| compound | space group | system | method | specific surface energy [J m-2] |
|---|---|---|---|---|
| hexagonal disodium disulfide (Na₂S₂) | P6̄2m, #189 | (112̄1) slab | ML-r2SCAN meta-GGA | 0.44 |
| TlMnTe | P21/m | (011) surface | ML-r2SCAN+rVV10 | 0.35 |